formula, method, remark, formation energy [eV/atom]
"B2O3–Na2O glass (79 mol% B2O3, 21 mol% Na2O)", ML-r2SCAN+rVV10, a learned potential made the glass, -2.52
amorphous Sb78Sn14Si8 oxide, ML-r2SCAN+rVV10, a learned potential made the glass, -1.58